HfZr2GaCo2 [#216] by ML-r2SCAN meta-GGA => reflectance at the dip 50.6 %
CaAlNiP2 [#119] by ML-r2SCAN meta-GGA => absorptance averaged over the solar spectrum in the opaque limit 59.7 %
AgNb13O33 [#12] by ML-r²SCAN + SOC => conduction band spin-splitting energy 0.0 meV
SnAs2 [#58] by ML-r²SCAN shifted to the HSE06 gap => n at 589 nm 4.77
Li4GeO4 [#63], Cl-for-O substitution by ML-HSE06 hybrid DFT (remark: further charges may be stable) => (+/0) CTL below the CBM 1.58 eV
BaSr6HgS8 [#64] by ML-HSE06 hybrid DFT => refraction index 2.16
Sc4BIn2 [#139] by ML-r2SCAN meta-GGA => imaginary part of the interband dielectric function at 2 eV 17.0
Y3PaRu2 [#123] by ML-r2SCAN meta-GGA => Debye temperature (ΘD) 251 K
LiCu2TeSe [P21/m] by ML-r2SCAN meta-GGA => root-mean-square Fermi velocity 4.02 ×10⁵ m/s
V4Mn5Zn [P4/mmm] by ML-r2SCAN meta-GGA => total density of states (TDOS) at EF 0.408 per eV per atom
Ca3Pt8Hg [#160] by ML-r²SCAN+rVV10 => unscreened Drude plasma frequency ħω_p 4.28 eV
Ca6AuGa5 [#65] by ML-r2SCAN meta-GGA => bulk modulus B 43 GPa